Crystal  Theory  Remark  Mass per unit volume [g cm⁻³]
a-Al–Lu–Bi–O (25.6 at.% Al, 8.8 at.% Lu, 5.6 at.% Bi and 60 at.% O)  ML-r2SCAN+rVV10  a learned potential made the glass  5.73